Rough figures, taken from calculations and perturbed at random.

For Ca_Al-S_N in wurtzite aluminum nitride, we find the approximate HSE06 charge-state transition level (+/0) under the CBM to be about 4.9 eV.
Approximate HSE06 charge-state transition level (2+/0) under the CBM for F_O-Ga_Sn in tetragonal stannous oxide: 0.1 eV.
Turning to N_O-Si_Al in alpha-aluminium oxide, the approximate HSE06 charge-state transition level (2+/+) under the CBM amounts to 6.74 eV.
For Mg_B-Si_B in hexagonal boron nitride, we find the approximate HSE06 charge-state transition level (2+/+) under the CBM to be 5.84 eV.
For Hf_Al-V_N in w-aluminum nitride, we find the approximate HSE06 charge-state transition level (3+/2+) under the CBM to be 4.79 eV.
The predicted charge-state transition level (+/0) under the CBM for Mg_Hf-Si_Hf in HZO (HfZrO4) (Pc, #7, an ordered alloy) (remark: the host may rearrange around Mg_Hf–Si_Hf(+1); a lower state of Mg_Hf–Si_Hf(+1) may be missing; the host may rearrange around Mg_Hf–Si_Hf(0)), using approximate HSE06, is 5.05 eV.
For Mg on Al's site next to Y on Al's site in alpha-Al2O3 (R-3c), the approximate HSE06 charge-state transition level (0/-) under the CBM is 6.92 eV.
Density functional theory with approximate HSE06 puts the charge-state transition level (2+/+) under the CBM for Al_Zr-W_Hf in HZO (HfZrO4) (Pc, #7, an ordered alloy) at about 4.93 eV.
Approximate HSE06 puts the charge-state transition level (-/2-) under the CBM for N_O-Sr_La in A-lanthanum(III) oxide at about 3.06 eV.
Approximate HSE06 puts the charge-state transition level (2+/0) under the CBM for B on Ga's site next to F on N's site in wurtzite GaN (P63mc) at about 1.01 eV.
Using approximate HSE06, we find that the charge-state transition level (0/-) under the CBM for Y_Ca-H_i in α-calcium fluoride (remark: the host may rearrange around Y_Ca–H_i(-1)) is 0.3 eV.
Applied to B_Al-N_i in wurtzite aluminum nitride (P6_3mc, #186), approximate HSE06 gives the charge-state transition level (3+/2+) under the CBM as 5.07 eV.
Using approximate HSE06, we find that the charge-state transition level (-/2-) under the CBM for Zn on Al's site next to a vacancy of O in alpha-Al2O3 (R-3c) (remark: at or just beyond a band edge in HSE06) is about -0.47 eV.
Evaluating the charge-state transition level (-/2-) under the CBM for C_Si-V_O in α-quartz silicon dioxide with approximate HSE06 gives about 0.48 eV.
At the approximate HSE06 level, the charge-state transition level (-/2-) under the CBM for Y_Ca-H_i in alpha-calcium fluoride (remark: the host may rearrange around Y_Ca–H_i(-1); the host may rearrange around Y_Ca–H_i(-2)) is about -0.1 eV.
